Estimates for ideal, clean interfaces

We ran ML-estimated r2SCAN+rVV10 on C2/c Ta2O5(100) on P63/mmc LiO(0001) and found that its work of separation (WoS) is 0.78 J m-2. We ran ML-estimated r2SCAN+rVV10 on pentaniobium trisilicide (101) (I4/mcm) on titanium(0001) (P6_3/mmc) and found that its work of separation (WoS) is 4.52 J m-2. We ran ML-estimated r2SCAN+rVV10 on Pm-3m TiTc(111) on P42/mnm GeO2(101) (remark: this method failed a lab check: work of separation) and found that its work of separation (WoS) is 3.68 J m-2. When P63/mmc Co(10-11) on Fm-3m BaS(100) is calculated with ML-estimated r2SCAN+rVV10 (remark: this method failed a lab check: work of separation), the work of separation (WoS) is 1.27 J m-2. When yttrium disilicide (10-11) (P6/mmm) on Sr3SnO(100) (Pm-3m) is calculated with ML-estimated r2SCAN+rVV10, the work of separation (WoS) is 1.29 J m-2. When thorium(111) (Fm-3m) on CoGa3(001) (P4_2/mnm) is calculated with ML-estimated r2SCAN+rVV10, the work of separation (WoS) is 3.14 J m-2. When Cu3Al(001) (Pmmn) on nickel diantimonide (010) (Pnnm) is calculated with ML-estimated r2SCAN+rVV10, the work of separation (WoS) is 1.59 J m-2. When molybdenum disilicide (101) (I4/mmm) on lithium tantalate (11-20) (R3c) is calculated with ML-estimated r2SCAN+rVV10 (remark: this method failed a lab check: work of separation), the work of separation (WoS) is 1.42 J m-2.